Learned estimates of DFT results for real and hypothetical materials (not simulated directly):

| Formula | Space group | Case | Functional | Remark | Result |
|---|---|---|---|---|---|
| amorphous W₇₇Si₁₆Nb₇ | - | - | ML-DFT (r2SCAN) | a learned potential made the glass | density 15.99 g/cm³ |
| La(111) deposited on YOF(0001) (rhombohedral oxyfluoride type) | - | - | ML-r2SCAN+rVV10 with HSE06 band edges | - | electron barrier 1.55 eV |
| cubic PdAs₂(110) deposited on rhombohedral InSe(0001) | - | - | ML-r2SCAN+rVV10 | this method failed a lab check | work of separation 0.30 J/m² |
| NaPb2ScO6 | R3 | - | ML-DFT (r2SCAN) | - | hole mass 5.7 m_e |
| Pr₂Zn₄Ag₂Rh₅ | Pbam, #55 | - | ML-DFT (r2SCAN) | - | plasma frequency 3.13 eV |
| amorphous Ga59In32Zr9 oxide | - | - | ML-r2SCAN+rVV10 | a learned potential made the glass | formation energy -2.09 eV/atom |
| NiAl(110) deposited on Al₂O₃(0001) (corundum structure) | - | - | ML-r2SCAN+rVV10 with HSE06 band edges | - | electron barrier 4.75 eV |
| Ba₄Li₅Au₂Cl₂F₁₅ | C2/m, #12 | - | ML-DFT (r2SCAN) | - | hole mass 13.3 m_e |
| AlTaO4 | Cmmm | - | ML-DFT (r2SCAN) | - | hole mass 1.73 m_e |
| KNbO₃/PbZr₀.₅Ti₀.₅O₃ heterostructure, (001) orientation, at the in-plane lattice constant of PbZr₀.₅Ti₀.₅O₃ | - | - | an ML model of a dielectric-dependent hybrid+SOC | this method failed a lab check | hole barrier from the first layer into the second -0.70 eV |
| Sr₃CdO₄ | I4/mmm, #139 | temperature: 300 | ML-DFT (r2SCAN) | - | mean lattice thermal conductivity with one isotope of each element at 300 K by the Boltzmann equation in r2SCAN 6.2 W/(m K) |
| Sr₃Ho₄Co₂Ni₆Ge₁₈ | P6₃/mmc, #194 | - | ML-DFT (r2SCAN) | - | plasma frequency 2.41 eV |